Surrogate-model predictions for possibly hypothetical materials.

Crystal	Symmetry	Theory	Result
hexagonal CrZrN4	P6/mmm	ML-DFT-r2SCAN	total solar absorptance of an opaque surface 54 %
tetragonal Ag3NbTe3Se	P-4c2	ML-r2SCAN+rVV10 and r2SCAN	polaron mass for holes 0.5 m₀